Task: estimate the ML-r2SCAN meta-GGA result for an isolated Ag solute atom in α-wolfram.
Answer: heat of solution from its element 2.68 eV

Q: What does ML-r2SCAN meta-GGA give for an isolated As solute atom in fcc palladium?
A: The heat of solution from its element is -0.95 eV.

Q: What does ML-r2SCAN meta-GGA give for a dilute Al solute in Ta (space group Im-3m)?
A: The heat of solution from its element is -0.41 eV.

Q: What does ML-r2SCAN meta-GGA give for an isolated Fe solute atom in aluminium (space group P4_132, #213)?
A: The heat of solution from its element is -0.42 eV.

Q: What does ML-r2SCAN meta-GGA give for an isolated Fe solute atom in fcc cobalt metal?
A: The heat of solution from its element is 0.07 eV.

Q: What does ML-r2SCAN meta-GGA give for an isolated Ir solute atom in bcc copper?
A: The heat of solution from its element is 0.44 eV.

Q: What does ML-r2SCAN meta-GGA give for an isolated Ru solute atom in face-centered cubic gold?
A: The heat of solution from its element is 1.41 eV.

Q: What does ML-r2SCAN meta-GGA give for a dilute La solute in Nb (space group Im-3m)?
A: The heat of solution from its element is 2.02 eV.

Task: estimate the ML-r2SCAN meta-GGA result for an isolated V solute atom in fcc elemental gallium.
Answer: heat of solution from its element -0.36 eV

Task: estimate the ML-r2SCAN meta-GGA result for a dilute As solute in Ni (space group P63/mmc).
Answer: heat of solution from its element -0.41 eV

Task: estimate the ML-r2SCAN meta-GGA result for a dilute In solute in Re (space group Im-3m).
Answer: heat of solution from its element 1.24 eV

Task: estimate the ML-r2SCAN meta-GGA result for a dilute La solute in Sb (space group Im-3m).
Answer: heat of solution from its element -2.17 eV

Q: What does ML-r2SCAN meta-GGA give for an isolated La solute atom in titanium (space group P6_3/mmc, #194)?
A: The heat of solution from its element is 1.86 eV.

Q: What does ML-r2SCAN meta-GGA give for a dilute P solute in Cr (space group Im-3m)?
A: The heat of solution from its element is -0.10 eV.

Task: estimate the ML-r2SCAN meta-GGA result for an isolated Ge solute atom in elemental ruthenium (space group P6_3/mmc, #194).
Answer: heat of solution from its element 0.22 eV

Task: estimate the ML-r2SCAN+rVV10 result for an isolated Sn solute atom in elemental bismuth (space group R-3m, #166).
Answer: heat of solution from its element 0.24 eV

Q: What does ML-r2SCAN meta-GGA give for an isolated Cr solute atom in hafnium metal (space group P6_3/mmc, #194)?
A: The heat of solution from its element is 0.82 eV.

Q: What does ML-r2SCAN meta-GGA give for an isolated In solute atom in iridium (space group Im-3m, #229)?
A: The heat of solution from its element is 0.46 eV.

Q: What does ML-r2SCAN meta-GGA give for an isolated Ge solute atom in metallic silver (space group P6_3/mmc, #194)?
A: The heat of solution from its element is 0.40 eV.

Task: estimate the ML-r2SCAN meta-GGA result for an isolated Fe solute atom in platinum (space group Fm-3m, #225).
Answer: heat of solution from its element -1.36 eV